We used a machine-learned model to estimate what the named method would give for every value below; these are not calculations or measurements. Some random noise has been added.

Using ML-predicted DFT-HSE06, we find that the incremental interstitial binding energy for Ni at an interstitial site held at a vacant site bordered by four Al in substitutional positions in diamond-cubic Ge (Fd-3m, No. 227) (remark: all defects neutral) is about 1.6 eV.
Within ML-predicted DFT-HSE06, the binding energy of the complex (positive = bound) for neutral defects for sodium at an interstitial site next to ruthenium at an interstitial site in diamond-cubic germanium (Fd-3m, no. 227) comes to 1.14 eV.
If you need the complex binding energy for neutral defects (positive = bound) for W on Si's site next to interstitial Fe in diamond cubic Si (Fd-3m), ML-predicted DFT-HSE06 gives 2.2 eV.
Going by ML-predicted DFT-HSE06, the binding energy of the added interstitial for the complex formed when one Pt atom in an interstitial position joins the vacancy-centred C3V cluster in diamond-cubic Ge (Fd-3m) (remark: all defects neutral) should be 3.5 eV.
For In on Ge's site next to interstitial Cr in zinc-blende SiGe (F-43m, an ordered alloy), we find the ML-predicted DFT-HSE06 association energy (neutral defects, positive = bound) to be 1.4 eV.
The binding energy of the complex for neutral pair from neutral constituents (positive means attraction) that ML-predicted DFT-HSE06 assigns to Pd on Ge's site next to interstitial Sc in zinc-blende SiGe (F-43m, an ordered alloy) is 2.4 eV.
With the ML-predicted DFT-HSE06 functional, the E_bind for neutral pair from neutral constituents (positive = bound) for C on Ge's site next to Pd on Si's site in zinc-blende SiGe (F-43m, an ordered alloy) works out to 0.88 eV.
Q: What is the ML-predicted DFT-HSE06 total binding energy (fully separated minus clustered, neutral charge states throughout) for the vacancy-dopant cluster SnTe3V in α-germanium? A: 7.1 eV.
Next is diamond cubic Si (Fd3̄m, #227) containing the Co interstitial attached to the vacancy-dopant cluster In2V (remark: all defects neutral), where ML-predicted DFT-HSE06 puts the stepwise interstitial binding energy at 2.18 eV.
Estimated association energy for neutral pair from neutral constituents (> 0 is attractive) for a vacancy of Si next to Au on Ge's site in zinc-blende SiGe (F-43m, an ordered alloy) (ML-predicted DFT-HSE06): 1.3 eV.
The ML-predicted DFT-HSE06 prediction for the capture energy (drop in energy on adding one neutral interstitial to the neutral cluster) of the Hf_i defect added to a vacancy decorated with one Mg on adjacent substitutional sites in silicon (Si) is about 3.4 eV.
Note that the ML-predicted DFT-HSE06 pair binding energy (positive means attraction) for neutral defects for the complex formed by substitutional O on the Si site and substitutional Sr on the Ge site in zinc-blende Si0.5Ge0.5 (chemically ordered alloy) is 3.9 eV.
For diamond-cubic germanium containing interstitial Ta attached to a monovacancy with one As substituted in its first shell, the ML-predicted DFT-HSE06 incremental binding energy (separate cluster and interstitial minus the combined complex, all neutral) is 3.0 eV.
